| crystal | symmetry | functional | result |
|---|---|---|---|
| Y$_6$AuZn$_5$ | Cmmm | ML-DFT (r2SCAN) | density of states at the Fermi energy 0.76 per eV per atom |
| BaGe$_4$In$_6$ | I$\bar{4}$2m | ML-DFT (r2SCAN) | imaginary dielectric function ε$_2$ (interband only) at 1.5 eV 37.5 |
| SrTeSe$_2$ | P$\bar{4}$2$_1$m | ML-r2SCAN + SOC | spin-splitting parameter α of the conduction band 0.3040 eV Å |
| LaRh$_2$Sn$_2$ | Pbam | ML-DFT (r2SCAN) | ε$_1$ at 633 nm 0.3 |